junction between germanium and Si₀.₇₁₈₇₅Ge₀.₁₈₇₅Sn₀.₀₉₃₇₅, (001) orientation, at the in-plane lattice constant of GaAs | ML-HSE06 + SOC (remark: this method failed a lab check) | valence band offset of the first layer with respect to the second layer 0.40 eV
junction between In₀.₆₂₅Ga₀.₃₇₅As₀.₉₃₇₅P₀.₀₆₂₅ and aluminum arsenide, (001) orientation, at the in-plane lattice constant of GaAs | ML-HSE06 + SOC (remark: this method failed a lab check) | valence band offset of the first layer with respect to the second layer 0.76 eV
Al0.125Ga0.875N/In0.25Al0.6875Ga0.0625N on ZnO(10−10) | ML-HSE06 + SOC (remark: this method failed a lab check) | valence band offset of the first layer with respect to the second layer 0.13 eV
junction between In₀.₅₆₂₅Al₀.₄₃₇₅As₀.₆₂₅P₀.₃₇₅ and tin, (110) orientation, at the in-plane lattice constant of InP | ML-HSE06 + SOC (remark: this method failed a lab check) | valence band offset of the first layer with respect to the second layer -0.92 eV
In0.375Ga0.625P0.375Sb0.625/GaAs0.625P0.375 on Ge(110) | ML-HSE06 + SOC (remark: this method failed a lab check) | valence band offset of the first layer with respect to the second layer 0.98 eV
junction between cadmium selenide and Al₀.₂₅Ga₀.₇₅Sb, (001) orientation, at the in-plane lattice constant of AlAs₀.₁₈₇₅Sb₀.₈₁₂₅ | ML-HSE06 + SOC (remark: this method failed a lab check) | valence band offset of the first layer with respect to the second layer -1.39 eV
GaSb/In0.6875Ga0.3125As0.3125P0.6875 on GaAs(110) | ML-HSE06 + SOC (remark: this method failed a lab check) | valence band offset of the first layer with respect to the second layer 1.25 eV
junction between In₀.₇₅Ga₀.₂₅P and Cd₀.₆₂₅Mg₀.₃₇₅S, (110) orientation, at the in-plane lattice constant of GaAs | ML-HSE06 + SOC (remark: this method failed a lab check) | valence band offset of the first layer with respect to the second layer 1.35 eV